All values below are estimates from a machine-learned model of what the named method would give, not calculations or measurements. Some random noise has been added.

For the pair dissociation energy (energy needed to split the neutral pair into isolated neutral defects) for Hf0.5Zr0.5O2 in hafnia's polar orthorhombic form, with Hf and Zr in alternate (001) planes containing Se occupying one O site and the Cd_Hf substitutional defect as nearest neighbours, the ML-estimated HSE06 value is 1.6 eV.
With exchange and correlation described by ML-estimated r2SCAN, the relaxed separation energy per unit area for an overlayer of Ca(111) on Al-ended 211 MAX-type V2AlC(0001) with S at a dose of 3.2e14 cm^-2 at the buried interface (remark: not checked against measurements) is 1.94 J/m2.
In ML-estimated r2SCAN, the interfacial work of separation (both surfaces relaxed, impurity retained by the one that binds it more strongly) associated with a layer of TiAl(101) on a substrate of rock salt-type LiCl(110) with 2.7 C atoms per square nanometre sandwiched between them (remark: not checked against measurements) is about 0.78 J/m2.
The table lists the ML-estimated HSE06 interstitial binding energy (relative to the existing neutral cluster and a distant neutral interstitial, positive if bound) for the complex formed when the Nb_i defect joins the dopant-decorated vacancy SeV in Si (Fd-3m) as 3.2 eV.
Based on ML-estimated r2SCAN, the bulk-to-interface segregation energy for a single Li interstitial placed at the LaGa2-on-Si(110) interface (remark: an idealized interface) is estimated at -0.64 eV.
The ML-estimated r2SCAN+rVV10 number for the relaxed film-substrate work of separation of Pt(111) deposited over 3.5 atoms/nm² of Si on Ga-ended 211 MAX-type Ti2GaC(0001) (remark: this method has passed no lab check, and failed one on pairs that react) is 3.2 J/m².
